These calculated values have been blurred a little, so none is exact

hafnium dioxide (Pca21, No. 29), Ta_Hf by approximate hybrid DFT (HSE06) (remark: some electrons of Ta_Hf(-4) may be the host's own; some electrons of Ta_Hf(-5) may be the host's own; Ta_Hf(-5) may not be converged) → (−4/−5) transition level above the valence band 5.9 eV
4H-carborundum, P_C-Ga_Si associate by approximate hybrid DFT (HSE06) (remark: at or just beyond a band edge in HSE06) → (+1/0) donor level above the valence band -0.43 eV